Approximate values from a learned model for real and hypothetical materials

With an ML model of a dielectric-dependent hybrid + SOC, we obtain for the NaTaO$_{3}$/BaTi$_{x}$Ge$_{1-x}$O$_{3}$ (x = 0.25) heterojunction, pseudomorphic on KTaO$_{3}$(001) (remark: this method failed a lab check) a hole barrier from the first layer into the second layer of -0.34 eV. Calculations on the SrHfO$_{3}$/BiScO$_{3}$ heterojunction, pseudomorphic on NdInO$_{3}$(001) with an ML model of a dielectric-dependent hybrid + SOC (remark: this method failed a lab check) yield a hole barrier from the first layer into the second layer of -1.26 eV. Calculations on LaGaO3/PbTiO3 on NaSbO3(001) with an ML model of a dielectric-dependent hybrid + SOC (remark: this method failed a lab check) yield a hole barrier from the first layer into the second layer of -1.36 eV. With an ML model of a dielectric-dependent hybrid + SOC, we obtain for β-Al1.25In0.25Ga0.5O3/β-Al1.5In0.25Ga0.25O3 on β-In0.25Ga1.75O3(001) (remark: this method failed a lab check) a hole barrier from the first layer into the second layer of 0.09 eV. Calculations on the Sr$_{x}$Ca$_{1-x}$SnO$_{3}$ (x = 0.5)/Sr$_{0.5}$Pb$_{0.5}$Sn$_{0.75}$Ge$_{0.25}$O$_{3}$ heterojunction, pseudomorphic on SrTiO$_{3}$(001) with an ML model of a dielectric-dependent hybrid + SOC (remark: this method failed a lab check) yield a hole barrier from the first layer into the second layer of -1.31 eV. Calculations on the SrZrO$_{3}$/KNbO$_{3}$ heterojunction, pseudomorphic on YInO$_{3}$(001) with an ML model of a dielectric-dependent hybrid + SOC (remark: this method failed a lab check) yield a hole barrier from the first layer into the second layer of -0.57 eV. With an ML model of a dielectric-dependent hybrid + SOC, we obtain for the PbTiO$_{3}$/SrZr$_{x}$Sn$_{1-x}$O$_{3}$ (x = 0.75) heterojunction, pseudomorphic on BaSnO$_{3}$(001) (remark: this method failed a lab check) a hole barrier from the first layer into the second layer of 1.54 eV. With an ML model of a dielectric-dependent hybrid + SOC, we obtain for the Ba$_{x}$Ca$_{1-x}$TiO$_{3}$ (x = 0.5)/BaSn$_{x}$Ge$_{1-x}$O$_{3}$ (x = 0.5) heterojunction, pseudomorphic on KTaO$_{3}$(001) (remark: this method failed a lab check) a hole barrier from the first layer into the second layer of 0.29 eV.